Surrogate-model predictions

We ran estimated HSE06 on N on O's site next to Sn on Ga's site in beta-Ga2O3 (C2/m) and found that its binding energy of the neutral pair is 2.48 eV.
We ran ML-predicted HSE06 on a Lu atom occupying a B site paired with a F_i interstitial in zinc-blende BAs and found that its binding energy in the neutral charge state is 0.83 eV.
We ran ML-estimated HSE06 on Be on Zr's site next to Fe on Zr's site in monoclinic ZrO2 and found that its fixed-charge binding energy (q = +1) is 0.7 eV.
We ran ML-estimated HSE06 on a Li_i interstitial beside O on the Si site in SiGe, ordered as zinc blende (the real alloy is random) and found that its binding energy (positive if they attract) (between neutral defects) is 1.28 eV.